Surrogate-model predictions

Compound; Functional; W_sep [J/m^2]
tetragonal LaOBr (001)/tetragonal MgSiAs2 (001) interface; surrogate r²SCAN+rVV10; 0.29